| compound | symmetry | system | theory | result |
|---|---|---|---|---|
| (101)-oriented BaMgSi surface | Pnma | from the bulk band edges | ML-HSE06 hybrid DFT | ionization energy 2.17 eV |
| Zr2NiPdSn2 | Pm | - | ML-HSE06 hybrid DFT | predicted band gap 0.42 eV |
| Nb(110)/single-layer HfS2 junction | - | - | ML-r2SCAN+rVV10 | unrelaxed work of separation 2.47 J/m² |
| CaZrO3(001) (Pnma) on a Si(100) (Fd-3m) substrate, coincidence cell 4 | - | - | ML-r2SCAN+rVV10 with HSE06 band edges | valence offset (film less substrate) -3.99 eV |